# Approximate values from a learned model for materials that may not exist (not calculations)

ordered Rb0.875Na0.125Ge [Pa-3, cubic]
functional: ML-r2SCAN+SOC
r2SCAN gap with the coupling: 1.68 eV

PaAlBr6Cl2 [C2, monoclinic]
functional: ML-r2SCAN+SOC
r2SCAN gap with the coupling: 1.95 eV

Y2SnTe4 [C2/m]
functional: ML-r2SCAN+SOC
r2SCAN gap with the coupling: 0.58 eV

Rb3GaCl6O18 [P63/mmc, hexagonal]
functional: ML-r2SCAN+SOC
r2SCAN gap with the coupling: 5.24 eV

Na6FeH14Os [F-43m]
functional: ML-r2SCAN+SOC
r2SCAN gap with the coupling: 2.44 eV

BeMg4Ba2Si2Se11 [P1, triclinic]
functional: ML-r2SCAN+SOC
r2SCAN gap with the coupling: 2.69 eV

AlTa2K3Te12 [I4/m, tetragonal]
functional: ML-r2SCAN+SOC
r2SCAN gap with the coupling: 0.99 eV

B4H14Br2N2O [C2/c, monoclinic]
functional: ML-r2SCAN+SOC
r2SCAN gap with the coupling: 5.34 eV

BeCs2Te2 [P21/c, monoclinic]
functional: ML-r2SCAN+SOC
r2SCAN gap with the coupling: 2.74 eV

Nb2RuNiSn2 [Pm]
functional: ML-r2SCAN+SOC
r2SCAN gap with the coupling: 0.40 eV

Pb2Na2CsCl7 [I4/mmm, tetragonal]
functional: ML-r2SCAN+SOC
r2SCAN gap with the coupling: 1.89 eV

CrCa2CuO6 [R3, rhombohedral]
functional: ML-r2SCAN+SOC
r2SCAN gap with the coupling: 0.52 eV

K2TlBSe4 [I-4, tetragonal]
functional: ML-r2SCAN+SOC
r2SCAN gap with the coupling: 1.32 eV

ULiRbTe3 [Cmcm, orthorhombic]
functional: ML-r2SCAN+SOC
r2SCAN gap with the coupling: 0.50 eV

AgBMo2O8 [Pbcn, orthorhombic]
functional: ML-r2SCAN+SOC
r2SCAN gap with the coupling: 2.50 eV

C9H19Si10N [P-1, triclinic]
functional: ML-r2SCAN+SOC
r2SCAN gap with the coupling: 3.82 eV